{"compound": "K3PPu3S8", "space_group": "P3c1", "method": "ML-r²SCAN+rVV10", "E_f [eV per atom]": -1.60}
{"compound": "amorphous silicon yttrium oxynitride (Y/(Si+Y) = 0.11, N/(N+O) = 0.2)", "method": "ML-HSE", "remark": "a learned potential made the glass", "estimated gap with tail states [eV]": 4.79}
{"compound": "amorphous Na0.45W0.27Si0.2Zr0.08O1.595", "method": "ML-r²SCAN+rVV10", "remark": "a learned potential made the glass", "density ρ [g/cm3]": 4.14}
{"compound": "GeIn4Se4", "space_group": "P-3m1, no. 164", "method": "ML-r²SCAN+D4", "bulk modulus B0 [GPa]": 25.5}